Surrogate-model predictions

{"formula": "zinc-blende ZnTe(110)/chalcopyrite ZnSnSb2(100) interface", "xc": "ML-r2SCAN+rVV10", "ideal work of separation [J/m2]": 0.36}
{"formula": "Fm-3m Al(111) on I4/mmm Cs2HgO2(001)", "xc": "ML-r2SCAN+rVV10", "remark": "this method failed a lab check: work of separation", "ideal work of separation [J/m2]": 0.36}
{"formula": "bcc Na(110)/hexagonal Tb(10-10) interface", "xc": "ML-r2SCAN+rVV10", "ideal work of separation [J/m2]": 0.84}
{"formula": "rhombohedral MgTiO3(01-12)/tetragonal Si3Ge(112) [diamond structure (110)] interface", "xc": "ML-r2SCAN+rVV10", "ideal work of separation [J/m2]": 1.42}
{"formula": "trigonal Ge2Sb2Te5(0001)/tetragonal Zr3GeO8(001) interface", "xc": "ML-r2SCAN+rVV10", "ideal work of separation [J/m2]": 0.33}
{"formula": "P63/mmc Sr(10-11) on P63/mmc PtSn(10-10)", "xc": "ML-r2SCAN+rVV10", "ideal work of separation [J/m2]": 1.99}
{"formula": "P6422 TaSi2(10-10) on R3m NiS(02-21)", "xc": "ML-r2SCAN+rVV10", "ideal work of separation [J/m2]": 3.06}
{"formula": "B2 VTc(100)/orthorhombic RuB2(001) interface", "xc": "ML-r2SCAN+rVV10", "ideal work of separation [J/m2]": 5.78}
{"formula": "hexagonal Be(10-11)/B2 PrMg(100) interface", "xc": "ML-r2SCAN+rVV10", "ideal work of separation [J/m2]": 2.32}
{"formula": "P21/c As2Se3(010) on Pnma SrZrO3(001)", "xc": "ML-r2SCAN+rVV10", "ideal work of separation [J/m2]": 0.51}
{"formula": "orthorhombic YGe(111)/cubic Ca3SnO(110) interface", "xc": "ML-r2SCAN+rVV10", "remark": "this method failed a lab check: work of separation", "ideal work of separation [J/m2]": 0.99}
{"formula": "cubic HfN(100)/cubic GaSb(110) interface", "xc": "ML-r2SCAN+rVV10", "remark": "this method failed a lab check: work of separation", "ideal work of separation [J/m2]": 1.41}
{"formula": "fcc Cu(111)/cubic NaBr(100) interface", "xc": "ML-r2SCAN+rVV10", "remark": "this method failed a lab check: work of separation", "ideal work of separation [J/m2]": 0.36}
{"formula": "rhombohedral KErTe2(0001)/SiC(110) [F-43m] interface", "xc": "ML-r2SCAN+rVV10", "ideal work of separation [J/m2]": 0.41}
{"formula": "cubic NbN(100)/tetragonal Ni2B(101) interface", "xc": "ML-r2SCAN+rVV10", "ideal work of separation [J/m2]": 3.23}
{"formula": "cubic InP(110)/orthorhombic MgB7(010) interface", "xc": "ML-r2SCAN+rVV10", "ideal work of separation [J/m2]": 2.66}